Estimates, from a fitted model

# ML-estimated refraction index
GaSb0.17As0.83 = 3.57
Y2Ba3O6 (yttrium barium oxide) = 1.94
Dy3Ga9HgICl36 = 1.68
H2HfI6 = 2.26
LiZn4SbO7 = 1.94
Ca2CoMoO6 (calcium cobalt molybdenum oxide) = 2.22
K0.9Na0.1FeS2O8 = 1.69
Yb2Te2S = 3.12
Tl2Zn2S3O12 = 1.72
Na2CuH8Se2O12 = 1.58
KBa2H4Se2Cl5 = 1.75
CrAl(BO3)2 (No. 148) = 1.89
CaBrI = 1.86
CH4CoCl3 = 1.69
K2CaS2O8 = 1.53
RbYCl4 (rubidium yttrium chloride) = 1.63